# Neural-network predictions for known or invented materials (not simulated directly)

crystal  space group  system  functional  remark  result
monoclinic ordered Ba0.125Sr0.875MoO3  P2, No. 3  -  ML-r2SCAN+U and HSE06  -  ε(0) 26.1
tetragonal VLaO4  I41/amd, No. 141  (1 1 0) surface plane, from the bulk band edges  ML-DFT (r2SCAN)  -  valence band maximum below the vacuum level 7.74 eV
orthorhombic NbLuN  Pmmn, No. 59  -  ML-DFT (r2SCAN)  -  B0 157 GPa
amorphous Mg-Si-O-N (cation ratio Mg:Si = 54:46, N/(N+O) = 0.23)  -  -  ML-r2SCAN+rVV10  a learned potential made the glass  formation energy per atom (E_form) -2.54 eV/atom
monoclinic ordered AgIn0.5Al0.5TeSe  C2, No. 5  -  ML-hybrid DFT (HSE06)  -  predicted Eg 1.44 eV
Ca2HoMg6Cu3  Cmcm  (001) surface  ML-RPBE  -  OH adsorption energy (RPBE) -1.92 eV
tetragonal Zn2SiTe4  I-4, No. 82  temperature: 300  ML-r2SCAN+rVV10  -  isotopically pure average lattice thermal conductivity at 300 K (r2SCAN, BTE) 5.7 W/m-K
PuCuMg2Se4  Cmcm  -  ML-DFT (r2SCAN)  -  electron effective mass m* 6.8 m_e
monoclinic Cu2Fr2GeSe4  P2/c, No. 13  -  ML-DFT (r2SCAN)  without LO-TO splitting  ω_max(Γ) 287 cm^-1
cubic IrCa  Pm-3m, No. 221  (1 1 1) surface plane  ML-DFT (r2SCAN)  -  E_vac − EF 2.88 eV
orthorhombic Mn5Ba2B4  Fmmm, No. 69  -  ML-DFT (r2SCAN)  -  B0 75 GPa
amorphous AlSnHfOx (Al:Sn:Hf = 46:37:17)  -  -  ML-r2SCAN+rVV10  a learned potential made the glass  formation energy per atom (E_form) -2.70 eV/atom